ML estimates for real and hypothetical materials:

orthorhombic Ta3Sr8NaO15 in Imm2 was studied in ML-r2SCAN+D4, where its estimated energy band gap equals 0.00 eV.